Surrogate-model predictions

compound; functional; remark; work of separation [J/m²]
tetragonal CoGa3(001) on top of CsCl-type PrHg(100); ML-predicted r²SCAN+rVV10; -; 3.02
orthorhombic BaPd(010) on top of half-Heusler YNiSb(110); ML-predicted r²SCAN+rVV10; this method failed a lab check: work of separation; 1.32
In(101) on NbSi2(11−21) (C40 structure); ML-predicted r²SCAN+rVV10; this method has passed no lab check, and failed one on pairs that react; 1.88
cubic MgSe2(110) on top of cubic Li2AgSb(110); ML-predicted r²SCAN+rVV10; -; 1.28
bcc W(100) on top of tetragonal CoSn2(100); ML-predicted r²SCAN+rVV10; -; 3.27
Im-3m Fe(100) on Im-3m Li(111); ML-predicted r²SCAN+rVV10; -; 2.32
tetragonal Bi2O2Te(103) on top of monoclinic In6S7(100); ML-predicted r²SCAN+rVV10; -; 0.59
tetragonal Ta2Se(001) on top of orthorhombic Ag2GeS3(110); ML-predicted r²SCAN+rVV10; this method failed a lab check: work of separation; 0.38
defect chalcopyrite ZnIn2Te4(100) on top of orthorhombic RuAs2(101); ML-predicted r²SCAN+rVV10; -; 1.03
Cmcm CaTi2O4(001) on Fm-3m KI(100); ML-predicted r²SCAN+rVV10; this method failed a lab check: work of separation; 0.47
K(110) on NaTaO3(001) (orthorhombic perovskite structure); ML-predicted r²SCAN+rVV10; this method failed a lab check: a work of adhesion's change between two substrates; 0.77
hexagonal SrPd5(10-10) on top of monoclinic ZnV2O6(001); ML-predicted r²SCAN+rVV10; this method failed a lab check: work of separation; 1.64